Machine-learning estimates, not calculations

| Compound | Method | Remark | Result |
|---|---|---|---|
| Na(100) on top of MnPt(001) | ML-estimated r²SCAN+rVV10 | - | separation work 1.72 J/m^2 |
| CuAu(001) on top of NiS(11-20) | ML-estimated r²SCAN+rVV10 | - | separation work 2.32 J/m^2 |
| Nb(100) on top of Mo(100) | ML-estimated r²SCAN+rVV10 | - | separation work 5.33 J/m^2 |
| ScPtSb(100) on top of MgSe(100) | ML-estimated r²SCAN+rVV10 | - | separation work 0.94 J/m^2 |
| Cu(110) on top of TaMoN(001) | ML-estimated r²SCAN+rVV10 | - | separation work 1.97 J/m^2 |
| P63/mmc Os(0001) on C2/m TaAs2(20-1) | ML-estimated r²SCAN+rVV10 | - | separation work 3.3 J/m^2 |
| Nb2B3(010) on top of Co2FeAl(110) | ML-estimated r²SCAN+rVV10 | - | separation work 4.12 J/m^2 |
| V2C(010) on top of CsPbCl3(110) | ML-estimated r²SCAN+rVV10 | this method failed a lab check: work of separation | separation work 1.77 J/m^2 |
| MoSi2(001) on top of Li3Sb(100) | ML-estimated r²SCAN+rVV10 | this method failed a lab check: work of separation | separation work 1.59 J/m^2 |
| Sc(0001)/X2 oxyorthosilicate-structured Y2SiO5(001) | ML-estimated r²SCAN+rVV10 | this method failed a lab check: a work of adhesion's change between two substrates | ideal work of separation (W_sep) 1.64 J/m^2 |
| Fm-3m Co2FeSi(110) on C2/m Y2Si2O7(110) | ML-estimated r²SCAN+rVV10 | this method failed a lab check: work of separation | separation work 1.18 J/m^2 |
| HfMo2(111) on top of LaGaO3(110) | ML-estimated r²SCAN+rVV10 | this method failed a lab check: work of separation | separation work 3.08 J/m^2 |
| Fe(110)/β-YF3-structured YF3(010) | ML-estimated r²SCAN+rVV10 | this method failed a lab check: a work of adhesion's change between two substrates | ideal work of separation (W_sep) 0.64 J/m^2 |
| Nb3Si2(100) on top of AgI(110) | ML-estimated r²SCAN+rVV10 | this method failed a lab check: work of separation | separation work 1.8 J/m^2 |
| Pm-3m VTc(111) on R-3 BiI3(0001) | ML-estimated r²SCAN+rVV10 | this method failed a lab check: work of separation | separation work 1.56 J/m^2 |
| Ni(111) on top of Hf2S(0001) | ML-estimated r²SCAN+rVV10 | - | separation work 4.91 J/m^2 |
| hexagonal Co(0001) on top of LaSe(100) | ML-estimated r²SCAN+rVV10 | - | separation work 2.13 J/m^2 |
| Fe(110)/Ta-terminated ε-Fe2N-structured Ta2N(10−11) | ML-estimated r²SCAN+rVV10 | this method has passed no lab check, and failed one on pairs that react | ideal work of separation (W_sep) 4.91 J/m^2 |
| NbP(001) on top of AuSn(10-10) | ML-estimated r²SCAN+rVV10 | - | separation work 2.88 J/m^2 |
| P-4m2 AlInAs2(100) [zincblende (110)] on C2/m As2Te3(001) | ML-estimated r²SCAN+rVV10 | - | separation work 0.47 J/m^2 |
| Cu2CdSnS4(001) on top of BaWO4(001) | ML-estimated r²SCAN+rVV10 | - | separation work 0.53 J/m^2 |
| V3S(110) on top of Mo2GaC(0001) | ML-estimated r²SCAN+rVV10 | - | separation work 4.15 J/m^2 |
| Dy(10-11) on top of Nb3Sn(111) | ML-estimated r²SCAN+rVV10 | - | separation work 2.91 J/m^2 |
| TiW(111) [bcc (111)] on top of Ti2AlN(0001) | ML-estimated r²SCAN+rVV10 | - | separation work 4.58 J/m^2 |